Machine-learning estimates, not calculations

Calculations on Fm-3m HfN(100) on P4/mmm MnPt(001) with ML-estimated r2SCAN+rVV10 yield a work of separation of 2.75 J/m2.
Calculations on α-Po(100)/tetragonal CuGaTe2(110) with ML-estimated r2SCAN+rVV10 (remark: this method failed a lab check: work of separation) yield a work of separation of 0.39 J/m2.
With ML-estimated r2SCAN+rVV10, we obtain for cubic CdF2(110)/rhombohedral Bi2Te2S(0001) a work of separation of 0.37 J/m2.
With ML-estimated r2SCAN+rVV10, we obtain for tetragonal MoSi2(101)/tetragonal MnO2(100) (remark: this method failed a lab check: work of separation) a work of separation of 2.45 J/m2.
With ML-estimated r2SCAN+rVV10, we obtain for trigonal TiSe2(0001)/delafossite PtCoO2(01-12) a work of separation of 0.89 J/m2.
With ML-estimated r2SCAN+rVV10, we obtain for cubic ScPd3(100)/rhombohedral NaTmS2(10-14) (remark: this method failed a lab check: work of separation) a work of separation of 1.8 J/m2.
Calculations on orthorhombic BaBr2(100)/tetragonal CaO2(001) with ML-estimated r2SCAN+rVV10 yield a work of separation of 0.28 J/m2.
With ML-estimated r2SCAN+rVV10, we obtain for Im-3m K(100) on Fd-3m LaNi2(100) a work of separation of 0.74 J/m2.
With ML-estimated r2SCAN+rVV10, we obtain for tetragonal VNi3(101)/tetragonal Ta2Ni(110) a work of separation of 5.54 J/m2.
Calculations on P63/mmc Ru(10-10) on P63/mmc Pt2Si3(10-10) with ML-estimated r2SCAN+rVV10 yield a work of separation of 3.87 J/m2.
With ML-estimated r2SCAN+rVV10, we obtain for trigonal SnS2(0001)/orthorhombic GeS(100) a work of separation of 0.33 J/m2.
Calculations on Pnma Ca2GeO4(100) on P21/c HfO2(10-1) with ML-estimated r2SCAN+rVV10 yield a work of separation of 2.05 J/m2.
Calculations on cubic YZn(111)/antiperovskite Ti3InN(111) with ML-estimated r2SCAN+rVV10 yield a work of separation of 2.67 J/m2.
With ML-estimated r2SCAN+rVV10, we obtain for orthorhombic SrRuO3(010)/cubic NiAl(110) a work of separation of 2.7 J/m2.
With ML-estimated r2SCAN+rVV10, we obtain for orthorhombic Pd7Se4(010)/hexagonal SrAgP(10-10) (remark: this method failed a lab check: work of separation) a work of separation of 1.52 J/m2.
With ML-estimated r2SCAN+rVV10, we obtain for Pnma Co2Si(001) on Im-3m Mo(100) a work of separation of 4.79 J/m2.
With ML-estimated r2SCAN+rVV10, we obtain for tetragonal Co2B(101)/tetragonal VNi3(101) a work of separation of 5.75 J/m2.
Calculations on tetragonal MoO2(101)/trigonal Ho2O2Se(01-11) with ML-estimated r2SCAN+rVV10 (remark: this method failed a lab check: work of separation) yield a work of separation of 1.4 J/m2.
With ML-estimated r2SCAN+rVV10, we obtain for WC-type MoP(0001)/trigonal CaMg2N2(0001) (remark: this method failed a lab check: work of separation) a work of separation of 1.41 J/m2.
With ML-estimated r2SCAN+rVV10, we obtain for I41/amd MoB(001) on Fm-3m Cu(100) a work of separation of 3.87 J/m2.
Calculations on cubic HfC(100)/α-V3S(100) with ML-estimated r2SCAN+rVV10 yield a work of separation of 3.28 J/m2.
With ML-estimated r2SCAN+rVV10, we obtain for rhombohedral HgIn(10-14)/rhombohedral Y2C(10-14) a work of separation of 1.92 J/m2.
Calculations on trigonal CaSb2O6(10-12)/cubic KBr(100) with ML-estimated r2SCAN+rVV10 yield a work of separation of 0.46 J/m2.
With ML-estimated r2SCAN+rVV10, we obtain for L12 Ni3Si(110)/spinel ZnRh2O4(110) (remark: this method failed a lab check: work of separation) a work of separation of 3.67 J/m2.
With ML-estimated r2SCAN+rVV10, we obtain for monoclinic GaTe(20-1)/cubic Ar(100) a work of separation of 0.14 J/m2.
Calculations on bcc Nb(110)/cubic RbCaF3(110) with ML-estimated r2SCAN+rVV10 (remark: this method failed a lab check: work of separation) yield a work of separation of 0.91 J/m2.
With ML-estimated r2SCAN+rVV10, we obtain for C2/m TaSb2(20-1) on P4132 Ta3Al2C(100) a work of separation of 2.22 J/m2.
Calculations on bcc Ta(100)/cubic Cu3Au(100) with ML-estimated r2SCAN+rVV10 yield a work of separation of 3.97 J/m2.
With ML-estimated r2SCAN+rVV10, we obtain for 1T-PtTe2(0001)/CsCl-type TmTl(110) a work of separation of 1.42 J/m2.
Calculations on C49 ZrSi2(010)/tetragonal MgF2(100) with ML-estimated r2SCAN+rVV10 (remark: this method failed a lab check: work of separation) yield a work of separation of 0.71 J/m2.
With ML-estimated r2SCAN+rVV10, we obtain for hexagonal C(0001)/cubic Pd3Sn(111) a work of separation of 0.53 J/m2.
With ML-estimated r2SCAN+rVV10, we obtain for L12 NbIr3(100)/monoclinic CuAl(10-1) a work of separation of 5.36 J/m2.